ML estimates for known or invented materials:

Task: estimate the ML-r²SCAN+rVV10 shifted to the HSE06 gap result for C13H8Br2IFO [P-1, No. 2].
Answer: lowest photon energy with direct absorption coefficient α_dir ≥ 1 μm⁻¹ 3.8 eV

Task: estimate the ML-r2SCAN result for the Y-Al-In compound Y6AlIn2 [Amm2, No. 38].
Answer: minimum plasma energy ħω_p 1.0 eV